Surrogate-model predictions

ML-HSE06 predicts that Cl at an interstitial site complexed with F at an interstitial site in diamond cubic Si (space group Fd-3m) has an E_b (E_F at the VBM, positive = bound) of 0.17 eV.